Rough figures, taken from calculations and perturbed at random

Compound & System & Theory & Remark & Result \\
\hline
cubic CaF2 & pair made of a Na-on-Ca substitution and a F-site vacancy (Na_{Ca}–V_{F}) & approximate hybrid DFT (HSE06) & - & transition level ε(+/0) measured down from the CBM 8.85 eV \\
hexagonal La2O3 & pair made of a F-on-O substitution and a La-site vacancy (F_{O}–V_{La}) & approximate hybrid DFT (HSE06) & F_O–v_La can rearrange into a lower defect & transition level ε(3-/4-) measured down from the CBM 0.01 eV \\